# Learned estimates of DFT results for real and hypothetical materials

crystal, symmetry, system, functional, result
Mg4RhCu, P4/mcc, (1 0 0) surface, an ML model of the study of adsorption in HSE06 (starting from r²SCAN's structures), ΔE_H* (HSE06) -0.4 eV
ordered Y2Te2.5Se0.5, C2/m, (1 0 1) surface, ML-RPBE, DFT (RPBE) adsorption energy for H* 0.5 eV